amorphous Nb36Ti34Ba30 oxide by ML-r2SCAN+rVV10 (remark: a learned potential made the glass) -> energy of formation -3.2 eV per atom
Ge₀.₆₆B₀.₃₄O₁.₆₇N₀.₁₁ glass by ML-r2SCAN+rVV10 (remark: a learned potential made the glass) -> energy of formation -1.9 eV per atom
ZrO₂-ZnO-Sc₂O₃-GeO₂ glass (molar ratio 48.1:33.9:9.3:8.7) by ML-r2SCAN+rVV10 (remark: a learned potential made the glass) -> energy of formation -3.0 eV per atom
glassy Fe₈₀Y₇Co₇P₆ by ML-DFT-r2SCAN (remark: a learned potential made the glass) -> energy of formation 0.0 eV per atom
Se₅₃Sb₃₁Ge₁₆ glass by ML-r2SCAN+rVV10 (remark: a learned potential made the glass) -> energy of formation -0.1 eV per atom
amorphous B51Ge25Si18P6 oxide by ML-r2SCAN+rVV10 (remark: a learned potential made the glass) -> energy of formation -2.4 eV per atom
La₂O₃-HfO₂-PbO-SiO₂ glass (molar ratio 30.7:35.3:26.1:7.8) by ML-r2SCAN+rVV10 (remark: a learned potential made the glass) -> energy of formation -3.3 eV per atom
glassy Ni₄₅Si₃₇Nb₁₈ by ML-DFT-r2SCAN (remark: a learned potential made the glass) -> energy of formation -0.4 eV per atom
amorphous Ga23As18Te59 by ML-r2SCAN+rVV10 (remark: a learned potential made the glass) -> energy of formation -0.1 eV per atom
Si₀.₉₂Al₀.₀₈O₁.₀₈N₀.₅₈ glass by ML-r2SCAN+rVV10 (remark: a learned potential made the glass) -> energy of formation -2.2 eV per atom
SiO₂-SrO-In₂O₃ glass (molar ratio 85:11.4:3.6) by ML-r2SCAN+rVV10 (remark: a learned potential made the glass) -> energy of formation -2.9 eV per atom
La₂O₃-Li₂O-WO₃-TiO₂ glass (molar ratio 40.5:18.3:20.6:20.6) by ML-r2SCAN+rVV10 (remark: a learned potential made the glass) -> energy of formation -3.3 eV per atom
amorphous Bi47Mg33Ge14Al6 oxide by ML-r2SCAN+rVV10 (remark: a learned potential made the glass) -> energy of formation -1.9 eV per atom
amorphous Zn61Ni39 oxide by ML-r2SCAN+rVV10 (remark: a learned potential made the glass) -> energy of formation -1.4 eV per atom
glassy Sn₆₉Si₃₁ by ML-DFT-r2SCAN (remark: a learned potential made the glass) -> energy of formation 0.3 eV per atom
Te₇₂W₁₈Se₁₀ glass by ML-r2SCAN+rVV10 (remark: a learned potential made the glass) -> energy of formation 0.0 eV per atom